Machine-learning estimates, not calculations

ML-r²SCAN+rVV10 predicts that P6/mmm LaZn5(11-21) on Cmcm CaTi2O4(001) has an ideal work of separation of 1.6 J m-2.
ML-r²SCAN+rVV10 predicts that cadmium(0001) on top of strontium hafnate (001) (remark: this method failed a lab check: a work of adhesion's change between two substrates) has an ideal work of separation of 0.66 J m-2.
ML-r²SCAN+rVV10 predicts that Pnma MoO3(100) on Immm K2PtS2(011) has an ideal work of separation of 0.59 J m-2.
ML-r²SCAN+rVV10 gives Sn(100) on Sn-ended Ti2SnC(0001) (211 MAX structure) (remark: this method has passed no lab check, and failed one on pairs that react) an ideal work of separation of 1.42 J m-2.
ML-r²SCAN+rVV10 gives a film of SrNb4O6(001) (P4/mmm) on lead titanate (210) (P4mm) (remark: this method failed a lab check: work of separation) an ideal work of separation of 2.1 J m-2.
ML-r²SCAN+rVV10 gives a film of holmium monosulfide (100) (Fm-3m) on Cu3VS4(100) (P-43m) (remark: this method failed a lab check: work of separation) an ideal work of separation of 1.21 J m-2.
ML-r²SCAN+rVV10 predicts that a film of iron(110) (Im-3m) on V3Sn(111) (Pm-3n) has an ideal work of separation of 4.67 J m-2.
ML-r²SCAN+rVV10 gives I41/amd HfSiO4(100) on F-43m BP(110) an ideal work of separation of 0.61 J m-2.
ML-r²SCAN+rVV10 gives a film of Pd4Se(100) (P-421c) on Sr2ZnN2(001) (I4/mmm) (remark: this method failed a lab check: work of separation) an ideal work of separation of 1.97 J m-2.
ML-r²SCAN+rVV10 gives a film of TbHg(100) (Pm-3m) on aluminum arsenide (100) (F-43m) (remark: this method failed a lab check: work of separation) an ideal work of separation of 2.75 J m-2.
ML-r²SCAN+rVV10 predicts that a film of tantalum nitride (10-10) (P-6m2) on Ir4Si5(001) (P21/m) has an ideal work of separation of 2.38 J m-2.
ML-r²SCAN+rVV10 gives Pm-3m TmTl(110) on I4/mcm CuAl2(110) an ideal work of separation of 2.05 J m-2.
ML-r²SCAN+rVV10 predicts that a film of CuRhO2(01-12) (R-3m) on gallium antimonide (100) (F-43m) has an ideal work of separation of 1.35 J m-2.
ML-r²SCAN+rVV10 gives a film of strontium oxide (100) (Fm-3m) on copper aluminum disulfide (110) (I-42d) an ideal work of separation of 0.95 J m-2.
ML-r²SCAN+rVV10 gives a film of Pd3Sn(111) (Pm-3m) on barium nickelate (10-10) (P63/mmc) (remark: this method failed a lab check: work of separation) an ideal work of separation of 0.8 J m-2.
ML-r²SCAN+rVV10 gives Fm-3m GdSb(100) on R-3m PtCoO2(0001) an ideal work of separation of 3.71 J m-2.
ML-r²SCAN+rVV10 gives P63/mcm Hf5Si3(10-10) on Fd-3m Ge(110) (remark: this method failed a lab check: work of separation) an ideal work of separation of 3.16 J m-2.
ML-r²SCAN+rVV10 predicts that a film of Nb2Se(001) (C2/m) on magnesium(0001) (P63/mmc) has an ideal work of separation of 1 J m-2.
ML-r²SCAN+rVV10 predicts that a film of tungsten disilicide (001) (I4/mmm) on Ti8C5(0001) (R-3m) has an ideal work of separation of 4.83 J m-2.
ML-r²SCAN+rVV10 gives a film of cobalt distannide (101) (I4/mcm) on lead(110) (Fm-3m) an ideal work of separation of 1.14 J m-2.
ML-r²SCAN+rVV10 gives P63/mmc Ti(0001) on Pm-3m KHgF3(110) (remark: this method failed a lab check: work of separation) an ideal work of separation of 4.79 J m-2.
ML-r²SCAN+rVV10 predicts that a film of Ru2Si(100) (Pnma) on magnesium indium sulfide (100) (Fd-3m) (remark: this method failed a lab check: work of separation) has an ideal work of separation of 2.2 J m-2.
ML-r²SCAN+rVV10 predicts that a film of barium tritelluride (100) (P-421m) on SrMg2As2(0001) (P-3m1) has an ideal work of separation of 0.64 J m-2.
ML-r²SCAN+rVV10 gives a film of Ba2Nb5O9(001) (P4/mmm) on PdCoO2(01-12) (R-3m) an ideal work of separation of 1.83 J m-2.
ML-r²SCAN+rVV10 predicts that a film of distrontium germanide (001) (Pnma) on Ba2NF(10-14) (R-3m) has an ideal work of separation of 0.67 J m-2.
ML-r²SCAN+rVV10 predicts that zirconium(0001) on top of aluminum fluoride (01−12) (remark: this method failed a lab check: a work of adhesion's change between two substrates) has an ideal work of separation of 1.17 J m-2.
ML-r²SCAN+rVV10 predicts that a film of barium titanate (110) (P4mm) on zinc germanium arsenide (101) (I-42d) has an ideal work of separation of 0.72 J m-2.
ML-r²SCAN+rVV10 predicts that Im-3m Mo(100) on I-42m Cu2CdSiTe4(001) (remark: this method failed a lab check: work of separation) has an ideal work of separation of 2.55 J m-2.
ML-r²SCAN+rVV10 gives palladium(001) on top of beryllium aluminate (101) (remark: this method failed a lab check: a work of adhesion's change between two substrates) an ideal work of separation of 1.52 J m-2.
ML-r²SCAN+rVV10 gives R-3m Pt2Te3(0001) on Pnma SrCO3(001) (remark: this method failed a lab check: work of separation) an ideal work of separation of 0.27 J m-2.
ML-r²SCAN+rVV10 predicts that P63/mmc C(0001) on P6/mmm FeSn(20-21) has an ideal work of separation of 0.1 J m-2.
ML-r²SCAN+rVV10 predicts that a film of lead selenide (111) (Fm-3m) on aluminum antimonide (111)B (F-43m) has an ideal work of separation of 1.03 J m-2.